Estimates, from a fitted model

For each compound: ML-estimated band gap [electronvolts]; ML-estimated room-temperature thermal conductivity [W/(m K)]
Ga2Ru0.9Ir0.1 = 0.44, 3.9
Si0.9Ge2.1N4 = 3.87, 23
ScAg(TaS3)2 = 0.73, 1.2
Bi2Te1.61Se1.39 = 0.22, 1.1
Ca2InAuSe5 [Cmc21] = 1.50, 0.71
Na2.4Cs0.6BO3 = 4.91, 1.4
Dy4IS4Cl3 = 3.29, 1.7
CsYMo3Se8 = 0.68, 1.4
B2BaGeSe5.4Te0.6 = 2.07, 0.9
C0.9O0.1 = 2.13, 36
BaO0.95H0.05 = 4.18, 1.9
CsMg2B3O7 = 6.96, 2.8
Na2GeSe3 [#9] = 2.38, 0.9
Mg2Os3O8 = 0.19, 6.2
K2FeSnSe4 = 1.41, 1.0
Na2SnI6 = 1.66, 0.56
Cu2ZnSn0.73Si0.27S4 = 1.74, 2.7
RbNdO3 = 4.00, 1.5
Ba2Na0.3K0.7Cu3S5 = 0.60, 0.66
Te2S = 1.03, 1.6
CsYHgO3 = 3.55, 1.5
Eu0.8Sr0.2Cl2 = 3.69, 1.0
Li3Tl9W7O27 = 3.69, 0.9
FeAl0.8Sb1.2Se4 = 0.80, 1.1
Dy4Se4Te3 = 0.97, 1.6
SbSeCl = 1.96, 1.1
Cs4SnS3 = 2.79, 0.53
Na2SeCrI2O12 = 2.74, 1.1
Ca1.8Sr0.2ZnN2 = 1.77, 4.0
Ga1.97Fe0.03O3 = 4.60, 11
Eu2Ti3Cu3P4O22 = 2.72, 2.4
Cu0.635Ga0.62Ge0.345P0.03S2 = 2.36, 1.9